Surrogate-model predictions

tetragonal Hf₃Si₂(100)/layered antiperovskite Na₄OI₂(001) interface / ML-predicted r2SCAN+rVV10 (remark: this method failed a lab check: work of separation) / work per unit area to separate the interface into two free surfaces: 0.5 J/m2
cubic Ir(110)/monoclinic LaTaO₄(001) interface / ML-predicted r2SCAN+rVV10 (remark: this method failed a lab check: work of separation) / work per unit area to separate the interface into two free surfaces: 1.7 J/m2